Surrogate-model predictions

According to estimated HSE06, Zr on Al's site next to interstitial Na in alpha-Al2O3 (R-3c) (remark: shallow levels aren't counted) has a (2+/+) CTL above the VBM of 5.56 eV.

At the ML-HSE06 level, interstitial Cl next to interstitial H in zinc-blende GaSb (F-43m) (remark: shallow levels aren't counted) shows a (2+/0) CTL above the VBM of 0.03 eV.

At the surrogate HSE06 level, a complex of a P substitutional on Si and a S substitutional on O in α-quartz SiO$_2$ (remark: shallow levels aren't counted) shows a (2+/+) CTL above the VBM of 0.02 eV.

At the ML-predicted HSE06 level, interstitial Fe next to interstitial N in diamond cubic Si (Fd-3m) (remark: shallow levels aren't counted) shows a (+/0) CTL above the VBM of 0.55 eV.

At the ML-estimated HSE06 level, a complex of a B substitutional on C and N in an interstitial position in 4H-SiC (P6$_3$mc) (remark: shallow levels aren't counted) shows a (2+/+) CTL above the VBM of 0.99 eV.

According to ML-HSE06, a complex of a Se substitutional on O and N in an interstitial position in alpha-quartz GeO$_2$ (P3$_1$21) (remark: shallow levels aren't counted) has a (3+/2+) CTL above the VBM of 0.7 eV.

According to ML-estimated HSE06, Al on Ga's site next to interstitial Ni in wurtzite GaN (P63mc) (remark: shallow levels aren't counted) has a (+/0) CTL above the VBM of 1.83 eV.

According to ML-predicted HSE06, Li on Hf's site next to Sn on Hf's site in monoclinic HfO2 (P21/c) (remark: shallow levels aren't counted) has a (-/3-) CTL above the VBM of 1.8 eV.

At the ML-estimated HSE06 level, a complex of a Nb substitutional on Ga and Cl in an interstitial position in monoclinic Ga$_2$O$_3$ (remark: shallow levels aren't counted) shows a (3+/2+) CTL above the VBM of 2.01 eV.

According to estimated HSE06, a complex of Ni in an interstitial position and an O self-interstitial in cubic Y$_2$O$_3$ (Ia$\bar{3}$) (remark: shallow levels aren't counted) has a (-/2-) CTL above the VBM of 3.76 eV.

At the ML-estimated HSE06 level, a complex of a Ca substitutional on Sc and a Ga substitutional on Sc in cubic Sc$_2$O$_3$ (Ia$\bar{3}$) (remark: shallow levels aren't counted) shows a (-/3-) CTL above the VBM of 5.55 eV.

According to surrogate HSE06, a complex of a Hf substitutional on Mo and an O substitutional on S in 2H-MoS$_2$ (remark: shallow levels aren't counted) has a (-/2-) CTL above the VBM of 0.67 eV.

According to ML-predicted HSE06, interstitial C next to interstitial Ni in bixbyite In2O3 (Ia-3) (remark: shallow levels aren't counted) has a (4+/2+) CTL above the VBM of 1.5 eV.

According to ML-predicted HSE06, a complex of a C substitutional on N and a Na substitutional on B in hexagonal BN (remark: shallow levels aren't counted) has a (0/-) CTL above the VBM of 1.96 eV.

At the surrogate HSE06 level, a complex of a Be substitutional on Mg and Be in an interstitial position in Mg1 O1 (remark: shallow levels aren't counted) shows a (+/0) CTL above the VBM of 5.09 eV.

According to ML-predicted HSE06, a complex of a F substitutional on O and a Na substitutional on Zr in baddeleyite (ZrO$_2$) (remark: shallow levels aren't counted) has a (2+/0) CTL above the VBM of 0.48 eV.

At the ML-predicted HSE06 level, a complex of a Ge substitutional on Ti and Fe in an interstitial position in tetragonal SrTiO$_3$ (remark: shallow levels aren't counted) shows a (3+/2+) CTL above the VBM of 1.17 eV.

According to ML-predicted HSE06, a complex of a Nb substitutional on Ga and O in an interstitial position in As1 Ga1 (remark: shallow levels aren't counted) has a (+/0) CTL above the VBM of 0.66 eV.